Q: What does ML-r²SCAN+rVV10 give for Mg4U2Tl4S3O9 in Cc?
A: The ΔEf is -2.26 eV/atom.

Task: estimate the ML-r2SCAN result for B₃Ca₄N₆Na in C2.
Answer: isotropic average of the lattice thermal conductivity tensor at room temperature without isotopic disorder (phonon Boltzmann equation, r2SCAN meta-GGA) 3.09 W/mK